Surrogate-model predictions

estimated r2SCAN+rVV10 run on interface between Be(0001) and Ru-terminated RuSi(111) (caesium chloride type) (remark: this method has passed no lab check, and failed one on pairs that react) finished: work of separation = 3.75 J/m²
estimated r2SCAN+rVV10 run on V₅Si₃(100) (I4/mcm)/ZrRu(100) (Pm3̄m) interface finished: work of separation = 5.91 J/m²
estimated r2SCAN+rVV10 run on ThOTe(001) (P4/nmm)/LaSeF(101̄0) (P6₃/mmc) interface finished: work of separation = 0.65 J/m²
estimated r2SCAN+rVV10 run on Fm-3m Rh(110) on P6/mmm ThIr5(10-10) finished: work of separation = 4.4 J/m²
estimated r2SCAN+rVV10 run on Pnnm Zr2Se(100) on R-3m KDyS2(0001) (remark: this method failed a lab check: work of separation) finished: work of separation = 0.28 J/m²
estimated r2SCAN+rVV10 run on interface between Ce(001) and RhSi(001) (FeSi type) (remark: this method has passed no lab check, and failed one on pairs that react) finished: work of separation = 3.06 J/m²
estimated r2SCAN+rVV10 run on Cmce P(010) on P-4m2 HgCdTe2(001) [zincblende (100)] finished: work of separation = 0.28 J/m²
estimated r2SCAN+rVV10 run on V₆C₅(0001) (P3₁12)/MgCu₂(111) (Fd3̄m) interface finished: work of separation = 4.08 J/m²
estimated r2SCAN+rVV10 run on Cu₆Sn₅(100) (C2/c)/Nb₃Al₂C(110) (P4₁32) interface finished: work of separation = 2.9 J/m²
estimated r2SCAN+rVV10 run on I41/amd Sn(110) on Fm-3m HoTe(100) finished: work of separation = 1.22 J/m²
estimated r2SCAN+rVV10 run on AlInAs₂(001) (P4̄m2) [zincblende (100)]/AlInP₂(100) (P4̄m2) [zincblende (110)] interface finished: work of separation = 0.92 J/m²
estimated r2SCAN+rVV10 run on Cu₂SiSe₃(010) (Cc)/AlGaAs₂(112) (P4̄m2) [zincblende (110)] interface finished: work of separation = 1.52 J/m²
estimated r2SCAN+rVV10 run on AlF₃(011̄2) (R3̄c)/KLaTe₂(101̄4) (R3̄m) interface finished: work of separation = 0.61 J/m²
estimated r2SCAN+rVV10 run on Zr₅Al₃C(0001) (P6₃/mcm)/GaPO₄(0001) (P3₁21) interface (remark: this method failed a lab check: work of separation) finished: work of separation = 3.49 J/m²
estimated r2SCAN+rVV10 run on CaMg₂N₂(101̄1) (P3̄m1)/K₂PtS₂(001) (Immm) interface finished: work of separation = 0.63 J/m²
estimated r2SCAN+rVV10 run on Fm-3m NiSi2(110) on Pm-3m NbIr3(111) finished: work of separation = 4.33 J/m²
estimated r2SCAN+rVV10 run on interface between Ti(0001) and Li₂SiO₃(100) (lithium metasilicate type) (remark: this method failed a lab check: a work of adhesion's change between two substrates) finished: work of separation = 1 J/m²
estimated r2SCAN+rVV10 run on Pt(110) (Fm3̄m)/Nb₅Si₃(110) (I4/mcm) interface finished: work of separation = 5.49 J/m²
estimated r2SCAN+rVV10 run on Pm-3n V3Ge(100) on Pn-3m Ag2O(100) (remark: this method failed a lab check: work of separation) finished: work of separation = 4.32 J/m²
estimated r2SCAN+rVV10 run on ZrTe₅(021) (Cmcm)/CdTe(110) (F4̄3m) interface (remark: this method failed a lab check: work of separation) finished: work of separation = 0.19 J/m²
estimated r2SCAN+rVV10 run on TlErS₂(0001) (R3̄m)/CdBr₂(0001) (P6₃mc) interface finished: work of separation = 0.18 J/m²
estimated r2SCAN+rVV10 run on interface between In(101) and PbWO₄(101) (scheelite type) (remark: this method failed a lab check: a work of adhesion's change between two substrates) finished: work of separation = 0.45 J/m²
estimated r2SCAN+rVV10 run on Cr₃C₂(100) (Pnma)/LaPb₃(100) (Pm3̄m) interface finished: work of separation = 2.39 J/m²
estimated r2SCAN+rVV10 run on HfZrO₄(001) (P1̄) [baddeleyite (001)]/Ba₂ZrS₄(001) (I4/mmm) interface finished: work of separation = 1.08 J/m²
estimated r2SCAN+rVV10 run on P63/mmc Ti2InN(10-10) on I4/m CsAgO(110) (remark: this method failed a lab check: work of separation) finished: work of separation = 0.9 J/m²
estimated r2SCAN+rVV10 run on NdTe(100) (Fm3̄m)/ZrMo₂(111) (Fd3̄m) interface finished: work of separation = 2.46 J/m²
estimated r2SCAN+rVV10 run on Al(100) (Fm3̄m)/CuS(0001) (P6₃/mmc) interface finished: work of separation = 1.58 J/m²
estimated r2SCAN+rVV10 run on RuAl(100) (Pm3̄m)/YSi₂(101̄0) (P6/mmm) interface finished: work of separation = 5.45 J/m²
estimated r2SCAN+rVV10 run on P-6m2 WN(10-10) on Im-3m Mo(100) finished: work of separation = 3.62 J/m²
estimated r2SCAN+rVV10 run on interface between K(110) and MgTiO₃(101̄4) (ilmenite type) (remark: this method failed a lab check: a work of adhesion's change between two substrates) finished: work of separation = 0.67 J/m²
estimated r2SCAN+rVV10 run on Pmmn RuB2(110) on R-3c PrAlO3(01-12) (remark: this method failed a lab check: work of separation) finished: work of separation = 1.47 J/m²
estimated r2SCAN+rVV10 run on MoSi₂(110) (I4/mmm)/ScPt₃(110) (Pm3̄m) interface finished: work of separation = 4.63 J/m²